crystal; method; remark; ideal work of separation [J/m^2]
cubic PbTe(110)/cubic CsF(110); ML-r²SCAN+rVV10; this method failed a lab check; 0.40
orthorhombic YSi(010)/fcc Ag(110), lattice match 2; ML-r²SCAN+rVV10; this method failed a lab check; 1.94